Estimates for ideal, clean interfaces

Im-3m Ta(110) on Pnnm CrB4(100) by ML-predicted r2SCAN+rVV10 → interfacial work of separation 7.74 J m⁻²
Pt(111) deposited on NbAu2(10-11) by ML-predicted r2SCAN+rVV10 → interfacial work of separation 3.97 J m⁻²